Machine-learning estimates, not calculations

Calculations on the N-on-O substitution next to the Sc_Hf substitutional defect in monoclinic HfO2 with estimated HSE06 (remark: shallow levels aren't counted) yield a +3/+2 level, VBM-referenced of 1.5 eV.

Calculations on the Li_i defect paired with Ba occupying one Si site at nearest-neighbour distance in alpha-quartz SiO2 (P3221) with ML-estimated HSE06 (remark: shallow levels aren't counted) yield a position of the +1/0 level above the VBM of 1.67 eV.